## Sc3IrO (space group R-3c, #167)
ML-DFT (r2SCAN) results
formation energy: -1.78 eV/atom

## Nd2Te (space group I4/mmm, #139)
ML-DFT (r2SCAN) results
formation energy: -1.16 eV/atom

## Ba3Zr2O3 (space group Cmcm, #63)
ML-r²SCAN+rVV10 results
formation energy: -2.13 eV/atom

## U2Al (space group C2/m)
ML-DFT (r2SCAN) results
formation energy: -0.10 eV/atom